{"formula": "tetragonal CaLaSn", "sg": "I4/mmm, tetragonal", "xc": "ML-r2SCAN", "inverse volume compressibility [GPa]": 42}
{"formula": "Ba9Tl4Ag3O4", "sg": "P-1", "xc": "ML-r2SCAN", "inverse volume compressibility [GPa]": 31}
{"formula": "Sc4Be2GaGe", "sg": "R-3m", "xc": "ML-r2SCAN", "inverse volume compressibility [GPa]": 84}
{"formula": "orthorhombic Sr2Pd2ZnGa", "sg": "Ibam, orthorhombic", "xc": "ML-r2SCAN", "inverse volume compressibility [GPa]": 46}
{"formula": "orthorhombic Si4B3P2Rh3", "sg": "Cmcm, orthorhombic", "xc": "ML-r2SCAN", "inverse volume compressibility [GPa]": 191}
{"formula": "Ca3AsSe4Br", "sg": "P63mc", "xc": "ML-r2SCAN+rVV10", "inverse volume compressibility [GPa]": 30}
{"formula": "Mg2CuIn", "sg": "P63/mmc", "xc": "ML-r2SCAN", "inverse volume compressibility [GPa]": 57}
{"formula": "orthorhombic BaIn", "sg": "Fdd2, orthorhombic", "xc": "ML-r2SCAN", "inverse volume compressibility [GPa]": 25}
{"formula": "orthorhombic BaGa2Al", "sg": "Cmcm, orthorhombic", "xc": "ML-r2SCAN", "inverse volume compressibility [GPa]": 45}
{"formula": "monoclinic Cu3Ag2Au2", "sg": "C2/m, monoclinic", "xc": "ML-r2SCAN", "inverse volume compressibility [GPa]": 136}
{"formula": "YHfTaWO9", "sg": "I41/a", "xc": "ML-r2SCAN", "inverse volume compressibility [GPa]": 158}
{"formula": "Hf4InAl", "sg": "C2/m", "xc": "ML-r2SCAN", "inverse volume compressibility [GPa]": 111}